Values estimated by a neural network for known or invented materials (not first-principles results)

YMnBi2 (P63/mmc) by ML-r2SCAN => predicted band gap 0.00 eV
ZnGa2O4 (P2/m) by ML-r²SCAN, quasi-harmonic to first order => mean linear thermal expansion at 300 K by r2SCAN 9.4 10⁻⁶/K
indium(101) bonded to yttrium orthoaluminate (010) (orthorhombic perovskite type) by ML-r²SCAN+rVV10 with HSE06 band edges => electron barrier 3.52 eV
a-Ga28Se72 (at.%) by ML-r²SCAN+D3 (remark: a learned potential made the glass) => formation energy -0.35 eV/atom